Surrogate-model predictions

Calculations on TmTl(100) deposited on YNiSb(110) with surrogate r²SCAN+rVV10 (remark: this method failed a lab check: work of separation) yield an ideal work of separation (W_sep) of 2.2 J/m². With surrogate r²SCAN+rVV10, we obtain for LiO(10-12) deposited on SrMg2N2(0001) an ideal work of separation (W_sep) of 1.5 J/m². With surrogate r²SCAN+rVV10, we obtain for PaIr3(110) deposited on InS(010) (remark: this method failed a lab check: work of separation) an ideal work of separation (W_sep) of 2.9 J/m². Calculations on AuZn(110) deposited on LuRh2(110) with surrogate r²SCAN+rVV10 yield an ideal work of separation (W_sep) of 3.3 J/m².